Predictions of a model fitted to DFT for real and hypothetical materials (not first-principles results)

With ML-r2SCAN+rVV10 with HSE06 band edges, we obtain for K3As(0001) covered by Ta(100) (remark: this method failed a lab check) an n-type Schottky barrier of -0.33 eV. With ML-r2SCAN+rVV10 with HSE06 band edges, we obtain for PrOBr(001) covered by Yb3Si5(10-10) (remark: this method failed a lab check; 4f levels left out) an n-type Schottky barrier of 1.20 eV. With ML-r2SCAN+rVV10 with HSE06 band edges, we obtain for tetragonal ZrO2(001) covered by Sb(0001) (remark: this method failed a lab check) an n-type Schottky barrier of 1.36 eV. With ML-r2SCAN+rVV10 with HSE06 band edges, we obtain for CaF2(111) covered by PrMg2(111), coincidence cell 2 (remark: this method failed a lab check; 4f levels left out) an n-type Schottky barrier of 1.93 eV. Calculations on Pm-3m TiRu(100) on I-42d AgGaS2(101) with ML-r2SCAN+rVV10 with HSE06 band edges (remark: this method failed a lab check) yield an n-type Schottky barrier of 0.74 eV. Calculations on rhombohedral Bi2S3(0001) covered by YH2(111) with ML-r2SCAN+rVV10 with HSE06 band edges (remark: this method failed a lab check) yield an n-type Schottky barrier of -0.73 eV. With ML-r2SCAN+rVV10 with HSE06 band edges, we obtain for Bi2Te3(0001) covered by AlTi4N3(0001) (remark: this method failed a lab check) an n-type Schottky barrier of -0.79 eV. With ML-r2SCAN+rVV10 with HSE06 band edges, we obtain for I4/mmm In(110) on I-4 ZnAl2Se4(001) (remark: this method failed a lab check) an n-type Schottky barrier of 1.55 eV. With ML-r2SCAN+rVV10 with HSE06 band edges, we obtain for OsSb2(110) covered by NbIr3(110), coincidence cell 3 (remark: this method failed a lab check) an n-type Schottky barrier of 0.11 eV. With ML-r2SCAN+rVV10 with HSE06 band edges, we obtain for Mg3Sb2(10-11) covered by WN(10-10), coincidence cell 2 (remark: this method failed a lab check) an n-type Schottky barrier of 0.72 eV. With ML-r2SCAN+rVV10 with HSE06 band edges, we obtain for PbSe(100) covered by ScAl3(100) (remark: this method failed a lab check) an n-type Schottky barrier of -0.28 eV. Calculations on triclinic HfZrO4(001) [baddeleyite (001)] covered by V2AlC(0001) with ML-r2SCAN+rVV10 with HSE06 band edges (remark: this method failed a lab check) yield an n-type Schottky barrier of 1.00 eV.